1. orthorhombic ordered In2Se0.5S2.5 in Imma, (114) surface plane: ML-DFT (r2SCAN) surface energy 0.36 J/m2